Q: What does ML-r²SCAN with HSE06 band edges give for Ta5Si3 on GaAs(110) (remark: this method failed a lab check)?
A: The n-type Schottky barrier height is 0.54 eV.

Task: estimate the ML-r²SCAN with HSE06 band edges result for Mo3Ge/Si(111) (remark: this method failed a lab check).
Answer: n-type Schottky barrier height 0.48 eV

Task: estimate the ML-r²SCAN with HSE06 band edges result for ScNi/BP(110) (remark: this method failed a lab check).
Answer: n-type Schottky barrier height 1.20 eV

Q: What does ML-r²SCAN with HSE06 band edges give for Hf5Ga3/CdSe(0001) (remark: this method failed a lab check)?
A: The n-type Schottky barrier height is -0.57 eV.

Q: What does ML-r²SCAN with HSE06 band edges give for AuCu3/CdSe(000-1) (remark: this method failed a lab check)?
A: The n-type Schottky barrier height is 0.13 eV.

Q: What does ML-r²SCAN with HSE06 band edges give for Zr2Pd/H-terminated diamond(100) (remark: this method failed a lab check)?
A: The n-type Schottky barrier height is 4.37 eV.

Q: What does ML-r²SCAN with HSE06 band edges give for PtBi/AlN(10-10) (remark: this method failed a lab check)?
A: The n-type Schottky barrier height is 3.31 eV.

Q: What does ML-r²SCAN with HSE06 band edges give for ScNi5 on Si(001) (remark: this method failed a lab check)?
A: The n-type Schottky barrier height is 0.39 eV.

Q: What does ML-r²SCAN with HSE06 band edges give for Zr5Si3/AlGaN2(10-10) (remark: this method failed a lab check)?
A: The n-type Schottky barrier height is 1.56 eV.

Task: estimate the ML-r²SCAN with HSE06 band edges result for OsO2/c-BN(110) (remark: this method failed a lab check).
Answer: n-type Schottky barrier height 4.36 eV

Q: What does ML-r²SCAN with HSE06 band edges give for ZrZn2/GaP(100) (remark: this method failed a lab check)?
A: The n-type Schottky barrier height is 1.02 eV.

Task: estimate the ML-r²SCAN with HSE06 band edges result for La4Rh3/SiGe(110) (remark: this method failed a lab check).
Answer: n-type Schottky barrier height 0.64 eV

Q: What does ML-r²SCAN with HSE06 band edges give for Ti2Pd/Si(100) (remark: this method failed a lab check)?
A: The n-type Schottky barrier height is 0.31 eV.

Q: What does ML-r²SCAN with HSE06 band edges give for ZrIr2/Cd2SeTe(001) (remark: this method failed a lab check)?
A: The n-type Schottky barrier height is 0.03 eV.

Q: What does ML-r²SCAN with HSE06 band edges give for Mo3Ge/Si(100) (remark: this method failed a lab check)?
A: The n-type Schottky barrier height is 0.50 eV.

Q: What does ML-r²SCAN with HSE06 band edges give for NiGe/AlN(000-1) (remark: this method failed a lab check)?
A: The n-type Schottky barrier height is 2.68 eV.

Task: estimate the ML-r²SCAN with HSE06 band edges result for Mo3Si/6H-SiC(0001) (remark: this method failed a lab check).
Answer: n-type Schottky barrier height 0.94 eV

Task: estimate the ML-r²SCAN with HSE06 band edges result for Ti5Si3 on AlGaN2(10-10) (remark: this method failed a lab check).
Answer: n-type Schottky barrier height 1.50 eV

Q: What does ML-r²SCAN with HSE06 band edges give for MoRh3 on AlGaN2(10-10) (remark: this method failed a lab check)?
A: The n-type Schottky barrier height is 2.17 eV.

Q: What does ML-r²SCAN with HSE06 band edges give for VCoSi/AlGaN2(0001) (remark: this method failed a lab check)?
A: The n-type Schottky barrier height is 1.27 eV.

Q: What does ML-r²SCAN with HSE06 band edges give for ScRh3 on AlP(110) (remark: this method failed a lab check)?
A: The n-type Schottky barrier height is 0.65 eV.

Task: estimate the ML-r²SCAN with HSE06 band edges result for W2B on GaN(10-10) (remark: this method failed a lab check).
Answer: n-type Schottky barrier height 0.72 eV

Q: What does ML-r²SCAN with HSE06 band edges give for Y on GaN(0001) (remark: this method failed a lab check)?
A: The n-type Schottky barrier height is 1.01 eV.

Q: What does ML-r²SCAN with HSE06 band edges give for NbCr2/Si(111), with C segregation (remark: this method failed a lab check)?
A: The n-type Schottky barrier height is 0.47 eV.